Machine-learning estimates (not first-principles results).

Compound  Space group  System  Method  Remark  Result
SrHg (100)/YFeO3 (001) junction  -  -  ML-r2SCAN+rVV10  this method failed a lab check  work of separation W_sep 1.66 J m-2
Cu2S (100) on top of Al4C3 (0001), lattice match 2  -  -  ML-r2SCAN+rVV10 with HSE06 band edges  -  valence-band offset (Cu2S minus Al4C3) -0.22 eV
Ga3GeTe2  R3m  (01-15) surface  ML-r2SCAN+rVV10  -  work function φ 4.57 eV
β-Al0.75In0.5Ga0.75O3/β-Al1.25In0.25Ga0.5O3 on β-Al0.75Ga1.25O3(001)  -  -  an ML model of a dielectric-dependent hybrid+SOC  this method failed a lab check  valence-band offset (β-Al0.75In0.5Ga0.75O3 minus β-Al1.25In0.25Ga0.5O3) 0.38 eV
triclinic Ba3Bi2O6  P-1, #2  -  ML-DFT (r2SCAN)  -  high-frequency dielectric constant 4.00
monoclinic Fe2OSe2  C2/m, #12  (20-1) face  ML-r2SCAN+rVV10  -  ionization energy 5.61 eV
a-Sb48Se52  -  -  ML-r2SCAN+D3  a learned potential made the glass  formation energy per atom -0.14 eV per atom
BaSeIrO6  P312  -  ML-hybrid DFT (HSE06)  -  high-frequency dielectric constant 4.20
tetragonal Zn3SeS2  I-4m2, #119  N-for-S substitution, in the growth that favours it most  ML-r2SCAN+rVV10 with HSE06 band edges  further charges may be stable  formation energy with the Fermi level at midgap 1.53 eV
triclinic Ba3(GaO3)P  P-1, #2  -  ML-DFT (r2SCAN)  -  hole effective mass mp* 1.59 m_0
a-N68Mg16La16  -  -  ML-DFT (r2SCAN)  a learned potential made the glass  formation energy per atom -0.95 eV per atom
Cd2UO5  P21/c  -  ML-DFT (r2SCAN)  -  hole effective mass mp* 3.3 m_0
monoclinic Tl2PaF7  C2/c, #15  -  ML-hybrid DFT (HSE06)  -  estimated VBM–CBM gap 4.48 eV
monoclinic Pd3Bi2S2  C2/m, #12  (310) face  ML-r2SCAN+rVV10  -  γ_surf 0.69 J m-2
LaMg14Bi  Amm2  -  ML-DFT (r2SCAN)  -  formation enthalpy -0.05 eV per atom
ZnSiAs2  I-42d  Nd on Zn's site  ML-hybrid DFT (HSE06)  further charges may be stable; 4f levels left out  (+1/0) thermodynamic transition level above the valence band edge 1.56 eV